LiMg$_{2}$TcH$_{6}$ (P$\bar{3}$m1) by ML-r²SCAN shifted to the HSE06 gap -> long-wavelength refractive index 2.1
B$_{6}$O$_{3}$N$_{4}$ (Fdd2) by ML-r²SCAN shifted to the HSE06 gap -> long-wavelength refractive index 1.7